Calculated results with some random noise added

approximate HSE06 hybrid DFT run on monoclinic HfO2 (P21/c), N on O's site next to Y on Hf's site (remark: N_O(+5) may not be converged) finished: complex binding energy (positive means attraction) for N_O^••••• + Y_Hf′ → (N_O–Y_Hf)^•••• = 1.55 eV
approximate HSE06 hybrid DFT run on theta-Al2O3, (Ga_Al–V_Al) defect complex (remark: the host may rearrange around v_Al(+1)) finished: complex binding energy (positive means attraction) for Ga_Al^× + V_Al^• → (Ga_Al–V_Al)^• = -0.63 eV